ML-RPBE gives the (10-10) surface of YPtMg [P-62m] a RPBE ΔE_ads(*H) of -0.6 eV.

ML-r2SCAN meta-GGA predicts that the (101) face of Hf2ZrO [#52] has a r2SCAN-calculated fluorine adsorption energy ΔE_F of -3.1 eV.

an ML model of the study of adsorption in HSE06+D4 (starting from r2SCAN's structures) predicts that the (01-15) surface of Ru2Pt3 [R-3m] has a ΔE_ads of S (HSE06-D4) of -2.4 eV.

ML-r2SCAN meta-GGA gives the (100) face of ZnInGaSe4 [#82] a r2SCAN-calculated fluorine adsorption energy ΔE_F of 0.2 eV.